Surrogate-model predictions

[surrogate r2SCAN+rVV10] I41md NbAs(001) on P-3m1 CaMg2Bi2(0001) (remark: this method failed a lab check: work of separation): work of separation W_sep = 2.11 J m⁻²
[surrogate r2SCAN+rVV10] P2₁/m HfTe₃(001)/I-42d CuAlS₂(101) interface (remark: this method failed a lab check: work of separation): work of separation W_sep = 0.33 J m⁻²
[surrogate r2SCAN+rVV10] P2₁/m Ir₄Si₅(100)/P6/mmm LaZn₅(10-10) interface: work of separation W_sep = 2.47 J m⁻²
[surrogate r2SCAN+rVV10] Pm-3m ScPt3(110) on P-3m1 Ba3MgNb2O9(11-20) (remark: this method failed a lab check: work of separation): work of separation W_sep = 1.67 J m⁻²
[surrogate r2SCAN+rVV10] Fm-3m K₂SiF₆(111)/P6₃mc GaN(0001)B interface: work of separation W_sep = 0.69 J m⁻²
[surrogate r2SCAN+rVV10] P6₃/mmc Tm(0001)/Pnma PtGe(001) interface: work of separation W_sep = 3.86 J m⁻²
[surrogate r2SCAN+rVV10] Pnma PtGe(011)/P6₃mc BeO(10-10) interface (remark: this method failed a lab check: work of separation): work of separation W_sep = 0.58 J m⁻²
[surrogate r2SCAN+rVV10] Pmmn Cu₃Al(001)/Pnma PdGe(101) interface: work of separation W_sep = 2.71 J m⁻²
[surrogate r2SCAN+rVV10] I4₁md NbP(001)/Fm-3m Ni(110) interface: work of separation W_sep = 4.45 J m⁻²
[surrogate r2SCAN+rVV10] P6₂22 TaGe₂(0001)/P6₃/mmc Ru(0001) interface: work of separation W_sep = 4.39 J m⁻²
[surrogate r2SCAN+rVV10] R-3m Bi₂Te₂Se(0001)/P6₃/mmc BaAgSb(0001) interface: work of separation W_sep = 0.46 J m⁻²
[surrogate r2SCAN+rVV10] Fm-3m Rh(100)/Cmce BaSiN₂(010) interface (remark: this method failed a lab check: work of separation): work of separation W_sep = 0.97 J m⁻²
[surrogate r2SCAN+rVV10] Pm-3m VRh3(110) on I4/mmm Sr2ZnN2(001) (remark: this method failed a lab check: work of separation): work of separation W_sep = 2.58 J m⁻²
[surrogate r2SCAN+rVV10] R-3m Ti8C5(01-12) on I41/amd Mo2N(001): work of separation W_sep = 4.98 J m⁻²
[surrogate r2SCAN+rVV10] P-3m1 SrZn₂As₂(10-11)/Pmmm KAuO₂(010) interface: work of separation W_sep = 0.21 J m⁻²
[surrogate r2SCAN+rVV10] R-3m RbLuS₂(0001)/Fm-3m CaO(100) interface: work of separation W_sep = 0.16 J m⁻²